ML estimates for possibly hypothetical materials

When Cr1 F6 K1 Mn1 [P321, no. 150] is calculated with ML-r2SCAN+U, the energy separation to the next conduction band of the same spin is 0.00 eV. We ran ML-r2SCAN+rVV10 on Br6 Cl18 Fe2 Pu3 Rb6 Tl5 [P1, no. 1] and found that its energy separation to the next conduction band of the same spin is 0.03 eV. We ran ML-DFT-r2SCAN on Br2 Cu1 F2 K2 [P63, no. 173] and found that its energy separation to the next conduction band of the same spin is 0.31 eV. When KRbNi2Cl6 [Cc] is calculated with ML-r2SCAN+U+rVV10, the energy separation to the next conduction band of the same spin is 0.01 eV.